Surrogate-model predictions

GaP [F-43m], vanadium migration by the interstitial mechanism, zinc-blende, charge +3 by ML-HSE06 hybrid DFT -> migration barrier 1.48 eV
zinc-blende cadmium(II) telluride, Sc–Co complex (Sc(Cd)–Co(i)) by surrogate HSE06 hybrid DFT (remark: shallow levels aren't counted) -> (2+/1+) CTL below the CBM 0.02 eV
4H-carborundum, Ge–H complex (Ge(Si)–H(i)) by ML-predicted HSE06 hybrid DFT -> binding energy E_b (positive means attraction) for (Ge(Si)–H(i))¹⁺ formed from Ge(Si)⁰ + H(i)¹⁺ 0.14 eV
ordered Hf0.5Zr0.5O2 [Pc, no. 7], Ga–P complex (Ga(Hf)–P(Zr)), an ordered alloy by ML-estimated HSE06 hybrid DFT (remark: shallow levels aren't counted) -> (2+/1+) CTL above the VBM 0.49 eV